Formula	Symmetry	Method	Estimated electronic band gap [eV]
Zr31MoTe8Se24	Cm, No. 8	ML-r2SCAN+rVV10	0.00
NH4GaN7	P2_1, No. 4	ML-r2SCAN+rVV10	3.48